Approximate values: calculated results with some random noise added.

For In(101) on TaN-ended Ta2N(−12−11) (ε-Fe2N structure), the W_sep expected from approximate r2SCAN+rVV10 is 2.3 J/m².
The approximate r2SCAN+rVV10 with HSE06 band edges valence band offset E_v(ZrNI) − E_v(CaFI) for CaFI on ZrNI (remark: this method failed a lab check: barrier for holes) is 1.5 eV.
The approximate r2SCAN with HSE06 band edges functional places the E_F − E_v at the interface for VPt2 on GaN(0001) (remark: this method failed its lab check) at about 1.99 eV.
Our approximate DFT-HSE06 estimate of the binding energy (neutral pair from neutral constituents, > 0 is attractive) for the H_i–H_i center in fluorite CaF2 is 3.9 eV.
This section concerns Ca on Ga's site next to a vacancy of Ga in wurtzite GaN (P63mc) (remark: Ca_Ga–v_Ga(-4) may not be converged; Ca_Ga–v_Ga can rearrange into a lower defect), whose binding energy (Ca_Ga¹⁻ + v_Ga³⁻ → (Ca_Ga-v_Ga)⁴⁻, > 0 is attractive) in approximate DFT-r2SCAN is about -0.78 eV.
Question: For substitutional B on Ge or Si sites at the Si0.75Ge0.25/Si(001) interface (at a coverage of 1.69 × 10¹⁴ atoms cm⁻²) (remark: the alloy is an ordered stand-in), what is the energy of segregation to the interface from within Si0.75Ge0.25 in approximate DFT-HSE06? Answer: about 0.0 eV.
The approximate DFT-r2SCAN number for the migration barrier in all three dimensions of platinum diffusing interstitially in rhombohedral TaLiO3 (R3c, no. 161, charge state +2) is about 1.6 eV.
Going by approximate r2SCAN+rVV10, the W_sep for Fm-3m HfN(100)/Pnma TiSi(210) should be 2.4 J/m².
For Se on Si's site next to interstitial Cl in diamond cubic Si (Fd-3m), we find the approximate DFT-HSE06 (1+/0) level relative to the valence band maximum to be 1.31 eV.
